Estimates, from a fitted model

# ML-estimated ε_0; ML-estimated total thermal conductivity [W/(m K)]; ML-estimated formation enthalpy [eV/atom]; ML-estimated modulus of compression [GPa]; ML-estimated θ_D [K]
LaO$_3$Sm: 28.1 2.14 -3.78 136 390
F$_{13}$K$_5$Zr$_2$: 7.5 1.46 -3.61 29.8 300
Ba$_3$Ca$_2$Nb$_4$O$_{15}$: 52 1.20 -3.21 117 420
K3RbN3ClO13: 5.1 0.98 -0.96 20.0 250
Mg$_2$Mn$_3$O$_8$: 11.7 5.8 -2.30 161 620
La$_2$O$_4$Sr: 25.0 1.91 -3.52 91 360
AgAsCuO$_4$: 9.2 1.75 -1.03 64 290
Si$_{0.02}$Ge$_{0.98}$: 16.3 16.8 -0.03 74 370
Cd7H2As4Te2O22: 10.8 1.34 -1.40 68 290
Ti2In2Se7: 31.2 0.83 -0.92 35.0 190
Li3.12P0.4I0.6O4: 8.1 1.29 -2.05 54 450
DyS$_6$TaTi: 43.8 1.69 -1.54 54 280
S$_5$V$_2$: 10.3 3.46 -0.83 40.8 330
Ba0.4Sr1.6ZnGe2O7: 9.0 1.84 -2.51 88 390
PbTi$_{0.4}$Hf$_{0.6}$O$_3$: 277 1.58 -2.64 103 300
Cu0.26Mg0.74O: 10.3 11.6 -2.50 152 710